A fitted model's guesses for possibly hypothetical materials (not first-principles results).

* mercury gallium selenide HgGa2Se4 (R-3m, no. 166): ML-r²SCAN and r²SCAN+rVV10 static k value 12.2
* 6H-SiC(0001) covered by TaC: ML-r²SCAN interfacial energy γ 1.81 J m-2